Calculated results with some random noise added

When a fluorine atom at an interstitial site in wurtzite GaN (P63mc) is calculated with approximate HSE06 (remark: F_i can rearrange into a lower defect), the +1/-1 ionization level above the VBM is 0.93 eV. We ran approximate HSE06 on Ca on the Hf site beside C on the O site in monoclinic HfO2 and found that its ε(-3/-4) above the valence band maximum is 4.48 eV.